Task: estimate the ML-hybrid DFT (HSE06) result for francium rubidium hydride (Fr2RbH3) (#139).
Answer: estimated bandgap energy 2.85 eV

Q: What does ML-r²SCAN+rVV10 give for the BaSn7Te16PtPb7(1 0 0) surface (#1)?
A: The specific surface energy is 0.34 J/m².